Surrogate-model predictions

When the germanium–carbon complex (Ge<sub>Ga</sub>–C<sub>i</sub>) in GaN is calculated with surrogate HSE06, the binding energy (positive if they attract) (between neutral defects) is 1.02 eV. When the arsenic–boron complex (As<sub>C</sub>–B<sub>C</sub>) in 4H-SiC is calculated with ML-estimated HSE06, the binding energy (positive if they attract) (As_C(+1) + B_C(0) → As_C–B_C(+1)) is 0.36 eV. We ran ML-predicted HSE06 on the calcium–calcium complex (Ca<sub>Hf</sub>–Ca<sub>Hf</sub>) in monoclinic HfO<sub>2</sub> (P2<sub>1</sub>/c) and found that its binding energy (positive if they attract) (Fermi level at the host's own trapped hole's level) is 0.81 eV. We ran estimated r2SCAN on Cl migration by the interstitial mechanism in ZrO2 (P42/nmc) (tetragonal, charge +3) and found that its migration barrier is 1.63 eV. We ran estimated HSE06 on the silver–beryllium complex (Ag<sub>Ga</sub>–Be<sub>Ga</sub>) in β-Ga<sub>2</sub>O<sub>3</sub> (remark: shallow levels aren't counted) and found that its transition level above valence band (-2/-3) is 2.53 eV. When a complex of silver on a lattice site and vanadium at an interstitial site in Si is calculated with ML-estimated HSE06 (remark: shallow levels aren't counted), the transition level above valence band (+2/+1) is 0.13 eV. We ran ML-estimated HSE06 on the beryllium–scandium complex (Be<sub>Al</sub>–Sc<sub>Al</sub>) in corundum (Al<sub>2</sub>O<sub>3</sub>) and found that its binding energy (positive if they attract) (between neutral defects) is 0.32 eV. When As on Ga's site next to Br on As's site in zinc-blende GaAs is calculated with ML-predicted HSE06, the binding energy (positive if they attract) (Fermi level at the conduction band's bottom) is 1.15 eV. When the arsenic–lithium complex (As<sub>Si</sub>–Li<sub>i</sub>) in α-quartz SiO<sub>2</sub> is calculated with ML-HSE06, the binding energy (positive if they attract) (As_Si(0) + Li_i(+1) → As_Si–Li_i(+1)) is 0.31 eV. We ran ML-predicted HSE06 on the fluorine–fluorine complex (F<sub>O</sub>–F<sub>i</sub>) in ZnO and found that its binding energy (positive if they attract) (Fermi level at the valence band's top) is 0.21 eV.